Values estimated by a neural network

Crystal  Space group  System  Theory  Result
Al4Zn2Si5N12  #11  temperature: 300  ML-r2SCAN  direction-averaged phonon thermal conductivity of the isotopically pure crystal at room temperature from the Boltzmann transport equation with r2SCAN 48 W/m·K
Ag2Bi2SeS3  #44  at 300 K  ML-r2SCAN  isotope-pure lattice thermal conductivity (LTC) 0.7 W/m·K
NaMnMoO5  Cm  at 300 K  ML-r²SCAN+U  isotope-pure lattice thermal conductivity (LTC) 2.2 W/m·K
Rb4Co3F10  #2  at 300 K  ML-r²SCAN+U  isotope-pure lattice thermal conductivity (LTC) 1.2 W/m·K
Al2Rh4O9  P321  temperature: 300  ML-r2SCAN  direction-averaged phonon thermal conductivity of the isotopically pure crystal at room temperature from the Boltzmann transport equation with r2SCAN 25 W/m·K
lanthanum magnesium titanate (La2MgTiO6)  #44  at 300 K  ML-r2SCAN  isotope-pure lattice thermal conductivity (LTC) 3 W/m·K
ZnTa2O5  #2  temperature: 300  ML-r2SCAN  direction-averaged phonon thermal conductivity of the isotopically pure crystal at room temperature from the Boltzmann transport equation with r2SCAN 4 W/m·K
LiSr2GaSe4  #13  at 300 K  ML-r²SCAN+rVV10  isotope-pure lattice thermal conductivity (LTC) 0.9 W/m·K
CsRb3Sn2O6  #46  at 300 K  ML-r2SCAN  isotope-pure lattice thermal conductivity (LTC) 0.8 W/m·K
TmLiS2  #174  at 300 K  ML-r2SCAN  isotope-pure lattice thermal conductivity (LTC) 3 W/m·K
Mg3Mn3Bi2Sb4S16  #4  at 300 K  ML-r²SCAN+rVV10  isotope-pure lattice thermal conductivity (LTC) 1.0 W/m·K
Ag5AlS4  #9  at 300 K  ML-r²SCAN+rVV10  isotope-pure lattice thermal conductivity (LTC) 0.31 W/m·K